Approximate values: calculated results with some random noise added.

For the valence offset (film less substrate) of Pm-3m CsCl(110) on P-4m2 AlGaAs2(100) [zincblende (110)], approximate r2SCAN+rVV10 with HSE06 band edges yields about -3.9 eV.
For Fm-3m Cs2TeCl6(100) on Fm-3m RbBr(100), the valence offset (film less substrate) at the approximate r2SCAN+rVV10 with HSE06 band edges level of theory is about 0.45 eV.
Within the approximate r2SCAN+rVV10 with HSE06 band edges approximation, the valence offset (film less substrate) for a SiC (110) [F-43m]/Cu2O (110) stack takes the value about -0.44 eV.
For the valence offset (film less substrate) of a K2PtS2 (011)/BAs (110) stack, approximate r2SCAN+rVV10 with HSE06 band edges yields about -0.19 eV.
For Pnnm OsSb2(010) on F-43m InP(110), approximate r2SCAN+rVV10 with HSE06 band edges gives the valence offset (film less substrate) as about -0.12 eV.
Modelling Pca21 CoAsS(010) on P21/c ZnAs2(100) with approximate r2SCAN+rVV10 with HSE06 band edges, one finds that the valence offset (film less substrate) is about 0.1 eV.
Result for an Er2O2Se (0001)/MgPdF6 (0001) stack (remark: 4f levels left out), approximate r2SCAN+rVV10 with HSE06 band edges level, valence offset (film less substrate): about 2.14 eV.
With approximate r2SCAN+rVV10 with HSE06 band edges, the valence offset (film less substrate) for F-43m CdTe(110) on F-43m GaN(110) is 0.85 eV.
The table lists the approximate r2SCAN+rVV10 with HSE06 band edges valence offset (film less substrate) for R3m MoS2(0001) on P42/mnm MgF2(101) as 4.46 eV.
The approximate r2SCAN+rVV10 with HSE06 band edges functional places the valence offset (film less substrate) for a SrZn2As2 (0001)/RbErS2 (0001) stack (remark: 4f levels left out) at -1.27 eV.
The approximate r2SCAN+rVV10 with HSE06 band edges valence offset (film less substrate) for a BP (110)/SrAu2O4 (112) stack is about 0.3 eV.
The approximate r2SCAN+rVV10 with HSE06 band edges result for the valence offset (film less substrate) of a Cu2HgSiSe4 (110)/rhombohedral MoS2 (0001) stack is 0.37 eV.
For the valence offset (film less substrate) of P-62m CaAgP(0001) on P-3m1 TiS2(0001), approximate r2SCAN+rVV10 with HSE06 band edges yields about 0.5 eV.
For reference, the approximate r2SCAN+rVV10 with HSE06 band edges valence offset (film less substrate) for F-43m ZnTe(110) on C2/m Al2O3(100) is 2.8 eV.
The approximate r2SCAN+rVV10 with HSE06 band edges number for the valence offset (film less substrate) of a MoSe2 (0001)/Ba2ZnSb2 (011) stack is -1.03 eV.
